ML-r2SCAN on a learned potential's paths gives Ag vacancy hopping in orthorhombic CaYAgTe2S [Cmcm, No. 63] (ion charge: 1, path: the easiest) a migration barrier of 0.60 eV.
ML-DFT-r2SCAN gives amorphous HfO2 with a crystalline TiTl overlayer, interfacial oxygen 4.5 nm⁻² (remark: a learned potential made the glass) a unrelaxed work of separation of 3.25 J/m².
ML-HSE06 with spin–orbit coupling predicts that In0.1875Ga0.8125As0.25Sb0.75/InxGa1−xAs (x = 0.3125), pseudomorphic on GaP(001) (remark: this method failed a lab check) has a hole barrier from the first layer into the second of 0.91 eV.
ML-DFT-r2SCAN predicts that rhombohedral CaCuTiNbO6 [R3, No. 146] has a formation energy of -2.78 eV/atom.
ML-DFT-r2SCAN gives InTaO4 [P-3c1] (temperature: 300) a mean lattice thermal conductivity with one isotope of each element at 300 K by the Boltzmann equation in r2SCAN of 10.6 W/(m K).
ML-DFT-r2SCAN predicts that the (001) surface of Ca3Ti3Ni4MoPb3 [Pnma] has a work function of 2.90 eV.
ML-r2SCAN+rVV10 predicts that Al(111) on TiSi2(010) (C49 structure) (remark: this method failed a lab check) has a work of separation of 2.31 J/m².
ML-DFT-r2SCAN predicts that the (100) surface of LaGe2P6 [Cmc21] (from the bulk band edges) has an ionization potential of 4.91 eV.